Machine-learning estimates, not calculations

ML-r2SCAN+rVV10 gives hexagonal WSe₂(0001) covered by trigonal Mg₄Ta₂O₉(0001) a work of separation of 0.5 J/m². ML-r2SCAN+rVV10 gives I4/mmm TiGa3(001) on Cmc21 SrBi2Ta2O9(100) (remark: this method failed a lab check: work of separation) a work of separation of 2.7 J/m². ML-r2SCAN+rVV10 gives monoclinic HfO₂(101̄) covered by hexagonal TiSe(101̄0) (remark: this method failed a lab check: work of separation) a work of separation of 1.2 J/m². ML-r2SCAN+rVV10 predicts that I4/mcm Ir3Si(110) on Cmcm Ta3N5(001) (remark: this method failed a lab check: work of separation) has a work of separation of 3.1 J/m². ML-r2SCAN+rVV10 predicts that SiC(100) [F4̄3m] covered by rhombohedral GeTe(112̄0) has a work of separation of 3 J/m². ML-r2SCAN+rVV10 predicts that Pbcn AlTaO4(010) on F-43m ScPtSb(110) has a work of separation of 1.2 J/m². ML-r2SCAN+rVV10 predicts that CoAl(110) on CdF2(110) (fluorite structure) (remark: this method failed a lab check: a work of adhesion's change between two substrates) has a work of separation of 1.3 J/m². ML-r2SCAN+rVV10 predicts that Pm-3m YPt3(100) on Fm-3m CoSi2(110) has a work of separation of 4.2 J/m². ML-r2SCAN+rVV10 predicts that zircon-type ZrSiO₄(110) covered by bcc Li(110) (remark: this method failed a lab check: work of separation) has a work of separation of 1.4 J/m². ML-r2SCAN+rVV10 gives Pm-3m Ni3Si(100) on Fm-3m ZrC(100) a work of separation of 3.6 J/m². ML-r2SCAN+rVV10 predicts that hexagonal ZnO(0001)B covered by hexagonal ScAl₃C₃(0001) has a work of separation of 3.7 J/m². ML-r2SCAN+rVV10 predicts that trigonal Ti₃O(0001) covered by cubic LaZn(111) has a work of separation of 2.9 J/m².